A dilute Pd solute in Mg (Fm-3m) was studied in ML-DFT (r2SCAN), where its solution energy relative to the elemental solute equals -1.32 eV.
An isolated Hf solute atom in Sn (#141) was studied in ML-DFT (r2SCAN), where its solution energy relative to the elemental solute equals 0.70 eV.
Within ML-DFT (r2SCAN), a dilute As solute in Rh (Fm-3m) is found to have a solution energy relative to the elemental solute of -0.21 eV.
A dilute substitutional boron dopant in C (#166) was studied in ML-r²SCAN+rVV10, where its solution energy relative to the elemental solute equals 0.94 eV.